Estimated by a model fitted to DFT

formula  functional  remark  work of separation [J/m²]
film of tetragonal CuAu(101) on tetragonal CrO2(100)  surrogate r2SCAN+rVV10  -  1.69
film of tetragonal Ta3B2(100) on tetragonal VNi3(101)  surrogate r2SCAN+rVV10  -  6.02
Au(111) in contact with cubic perovskite-structured KMgF3(110)  surrogate r2SCAN+rVV10  this method failed a lab check: a work of adhesion's change between two substrates  0.42
I41/amd YSi2(101) on P-3m1 AgScSe2(10-14)  surrogate r2SCAN+rVV10  this method failed a lab check: work of separation  1.53
film of MoSi2-type OsAl2(001) on cubic MgTe2(100)  surrogate r2SCAN+rVV10  -  1.34
P-3m1 TiTe2(0001) on C2/m AlNbO4(20-1)  surrogate r2SCAN+rVV10  this method failed a lab check: work of separation  0.22
film of CrB-type TaB(010) on fcc Al(111)  surrogate r2SCAN+rVV10  -  3.98
film of orthorhombic Rb2PtS2(011) on enargite Cu3AsS4(010)  surrogate r2SCAN+rVV10  -  0.41
film of rutile IrO2(100) on cubic SrSe(100)  surrogate r2SCAN+rVV10  this method failed a lab check: work of separation  0.99
film of hexagonal ZnO(10-10) on orthorhombic KCuO2(010)  surrogate r2SCAN+rVV10  -  0.43
film of hexagonal Sr(10-11) on tetragonal SrNb4O6(001)  surrogate r2SCAN+rVV10  -  2.05
film of spinel MgSc2S4(110) on antifluorite Mg2Si(110)  surrogate r2SCAN+rVV10  -  0.84
film of tetragonal W5Si3(100) on orthorhombic RuSb2(101)  surrogate r2SCAN+rVV10  this method failed a lab check: work of separation  2.55
Ce(001) in contact with Co2Si-structured Ni2Si(210)  surrogate r2SCAN+rVV10  this method has passed no lab check, and failed one on pairs that react  3.23
film of cubic ScPd3(110) on tetragonal TiAl(110)  surrogate r2SCAN+rVV10  -  3.79
film of cubic NaBr(110) on rock-salt LiH(100)  surrogate r2SCAN+rVV10  -  0.24